Estimates from a network trained on simulations (not calculations)

With ML-HSE06 on a learned potential's paths, we obtain for O migration by the vacancy mechanism in InNbO3 (I41md) (charge: -2, path: the easiest) a diffusion energy barrier of 0.6 eV.
With ML-r2SCANh, we obtain for trigonal Nb3Ga2HS6 (P-3c1, No. 165) an εs of 20.
Calculations on a vacancy on the selenium sublattice in hexagonal MoSeO (P-6m2, No. 187) (Δμ at the growth limit of lowest defect ΔHf) with ML-r2SCAN+rVV10 with HSE06 band edges (remark: further charges may be stable) yield an E_form (EF at midgap) of 1.3 eV.
With ML-r2SCAN+rVV10, we obtain for amorphous 76TeO2·11ZnO·7HfO2·6SiO2 (remark: a learned potential made the glass) a ρ of 5.6 g/cm^3.
Calculations on the (110) surface of Zn2Mn3O8 (C2/m) (from the bulk band edges) with ML-r2SCAN+U yield a VBM depth below vacuum of 7.2 eV.
Calculations on a film of tetragonal TeO2(110) on cubic GeTe(100) with ML-r2SCAN+rVV10 (remark: this method failed a lab check) yield a work of separation of 0.5 J/m2.
Calculations on Y3Fe4Cu (Pmmm) with ML-r2SCAN meta-GGA yield a ΔEf of 0.1 eV atom⁻¹.
With ML-r2SCAN with HSE06 band edges, we obtain for a phosphorus substitutional on sulfur in rhombohedral LaNaS2 (R-3m, No. 166) (remark: further charges may be stable) an ε(0/−1) − Ev of 1.4 eV.
With ML-r2SCAN meta-GGA, we obtain for Li10AlGaSe4S4 (Pna21) a predicted VBM–CBM gap of 3.6 eV.
With ML-r2SCAN meta-GGA, we obtain for tetragonal Zn3K10H4O6 (I-4, No. 82) an average LTC at 300 K excluding isotope scattering, from r2SCAN Boltzmann transport calculations of 1.0 W/(m K).
Calculations on a dilute Al solute in Fe (P63/mmc) with ML-r2SCAN meta-GGA yield a dissolution energy from the elemental solute of -0.7 eV.
Calculations on single-layer BiOCl/Pd(111) with ML-r2SCAN+rVV10 with HSE06 band edges (remark: this method failed a lab check) yield an electron injection barrier of 0.1 eV.
With ML-r2SCAN+rVV10 with HSE06 band edges, we obtain for C2/c ZnSiO3(100) on I41/amd NbBO4(110) a hole barrier from ZnSiO3 into NbBO4 of 1.4 eV.
Calculations on CaTi5Al9Co3O29 (P-1) with ML-r2SCAN meta-GGA yield a shear modulus G of 114 GPa.
Calculations on a zinc substitutional on mercury in trigonal ordered Hg0.5Cd0.5Te (P3m1, No. 156) with ML-r2SCAN+rVV10 with HSE06 band edges (remark: further charges may be stable) yield an ε(0/−1) − Ev of 1.0 eV.
Calculations on monoclinic V8I (C2/m, No. 12) with ML-r2SCAN+rVV10 yield a predicted VBM–CBM gap of 0.0 eV.
With ML-r2SCAN+rVV10, we obtain for amorphous Ge51N41O8 (2.349 g/cc) (remark: a learned potential made the glass) a Young's modulus (Y) of 122 GPa.
With ML-r2SCAN+rVV10 with HSE06 band edges, we obtain for the tetragonal InGaP2(112) [zincblende (110)]/hexagonal Na3P(0001) heterointerface a hole barrier from InGaP2 into Na3P of -0.4 eV.
Calculations on amorphous Zn58Ga32In10 oxide with ML-r2SCAN meta-GGA (remark: a learned potential made the glass) yield an εs of 13.
Calculations on a magnesium substitutional on lanthanum in monoclinic Ta3LaO9 (C2/m, No. 12) with ML-DD-RSH-CAM (remark: further charges may be stable) yield an ε(0/−1) − Ev of 1.7 eV.
With an ML model of a dielectric-dependent hybrid+SOC, we obtain for the Ba0.5Pb0.5Hf0.25Sn0.75O3/LaScO3 heterojunction, (001) orientation, at the in-plane lattice constant of KNbO3 (remark: this method failed a lab check) an electron barrier from Ba0.5Pb0.5Hf0.25Sn0.75O3 into LaScO3 of 2.0 eV.
With ML-r2SCAN meta-GGA, we obtain for cubic Zr32C31 (Pm-3m, No. 221) a ΔEf of -1.0 eV atom⁻¹.
Calculations on amorphous C71H29 (at.%, 2.310 g/cc) with ML-r2SCAN+rVV10 (remark: a learned potential made the glass) yield a Young's modulus (Y) of 295 GPa.
Calculations on orthorhombic In3Se3I (Pnma, No. 62) with ML-r2SCAN+rVV10 yield an electron effective mass m* of 0.3 mₑ.
Calculations on monoclinic AuCuSe4 (P21/m, No. 11) with ML-r2SCAN meta-GGA yield a bulk elastic modulus of 37 GPa.
With ML-r2SCAN+rVV10, we obtain for amorphous Al54Bi36Mo10 oxide (remark: a learned potential made the glass) a ΔEf of -2.5 eV atom⁻¹.
With ML-r2SCAN meta-GGA, we obtain for orthorhombic Pd2SnIn3Ce (Cmcm, No. 63) a ΔEf of -0.6 eV atom⁻¹.
With ML-r2SCAN+rVV10, we obtain for tetragonal GaZn2LiSe4 (I41/acd, No. 142) an average LTC at 300 K excluding isotope scattering, from r2SCAN Boltzmann transport calculations of 7 W/(m K).
With ML-HSE06 hybrid DFT, we obtain for hexagonal W2NiNp2O12 (P63/mmc, No. 194) an optical permittivity ε_opt of 3.7.
With ML-r2SCAN with HSE06's shift, we obtain for amorphous Bi0.41Al0.34Zr0.25O0.971N0.436 (remark: a learned potential made the glass; this method failed a lab check) a predicted optical band gap (Tauc) of 2.9 eV.
Calculations on La3YAl4C8 (P4/m) with ML-r2SCAN meta-GGA yield a plasma frequency of 2.4 eV.
With ML-r2SCAN+rVV10, we obtain for Sr6Th2ZrCd6P12 (P1) a ΔEf of -1.1 eV atom⁻¹.